Q: What does ML-r2SCAN+rVV10 give for MoTe2(001) (P21/m) on a Th2N2Te(102) (I4/mmm) substrate (remark: this method failed a lab check)?
A: The interface separation energy is 0.49 J/m².

Task: estimate the ML-r2SCAN+rVV10 result for BN(100) (F-43m) on a Ca2SiO4(100) (Pnma) substrate (remark: this method failed a lab check).
Answer: interface separation energy 1.77 J/m²

Task: estimate the ML-r2SCAN+rVV10 result for P63/m Si3N4(0001) on F-43m BAs(111)B (remark: this method failed a lab check).
Answer: interface separation energy 2.95 J/m²

Q: What does ML-r2SCAN+rVV10 give for P3121 BiPO4(0001) on C2/m Zn2V2O7(021) (remark: this method failed a lab check)?
A: The interface separation energy is 0.88 J/m².

Q: What does ML-r2SCAN+rVV10 give for In(101) (I4/mmm) on an AuSn(10-10) (P63/mmc) substrate (remark: this method failed a lab check)?
A: The interface separation energy is 1.20 J/m².

Task: estimate the ML-r2SCAN+rVV10 result for Fm-3m KBr(100) on Fm-3m NaI(100) (remark: this method failed a lab check).
Answer: interface separation energy 0.26 J/m²

Q: What does ML-r2SCAN+rVV10 give for Rh(100) (Fm-3m) on a Ca3V2O8(100) (C2/m) substrate (remark: this method failed a lab check)?
A: The interface separation energy is 1.17 J/m².

Task: estimate the ML-r2SCAN+rVV10 result for LaTe(100) (Fm-3m) on a LaCd(111) (Pm-3m) substrate (remark: this method failed a lab check).
Answer: interface separation energy 1.24 J/m²

Task: estimate the ML-r2SCAN+rVV10 result for SrSn2As2(0001) (R-3m) on a Ta3B2(110) (P4/mbm) substrate, coincidence cell 2 (remark: this method failed a lab check).
Answer: interface separation energy 2.27 J/m²

Q: What does ML-r2SCAN+rVV10 give for CoAsS(010) (Pca21) on a MgTi2O5(001) (Cmcm) substrate (remark: this method failed a lab check)?
A: The interface separation energy is 0.59 J/m².

Task: estimate the ML-r2SCAN+rVV10 result for NbSb2(001) (C2/m) on a Bi2O2Se(103) (I4/mmm) substrate (remark: this method failed a lab check).
Answer: interface separation energy 1.99 J/m²

Q: What does ML-r2SCAN+rVV10 give for K2S(110) (Fm-3m) on a Zr5Te4(110) (I4/m) substrate (remark: this method failed a lab check)?
A: The interface separation energy is 0.62 J/m².

Task: estimate the ML-r2SCAN+rVV10 result for Pd(111) (Fm-3m) on a MgPd(100) (Pm-3m) substrate, coincidence cell 3 (remark: this method failed a lab check).
Answer: interface separation energy 3.52 J/m²

Task: estimate the ML-r2SCAN+rVV10 result for AuBr(001) (P42/ncm) on an Al(100) (Fm-3m) substrate (remark: this method failed a lab check).
Answer: interface separation energy 0.33 J/m²

Task: estimate the ML-r2SCAN+rVV10 result for SnSb2Te4(0001) (R-3m) on a ZrOS(100) (P213) substrate (remark: this method failed a lab check).
Answer: interface separation energy 0.62 J/m²

Task: estimate the ML-r2SCAN+rVV10 result for ScAlN2(100) (Pmc21) [wurtzite (11-20)] on a Ca3GeO(001) (Imma) substrate (remark: this method failed a lab check).
Answer: interface separation energy 1.33 J/m²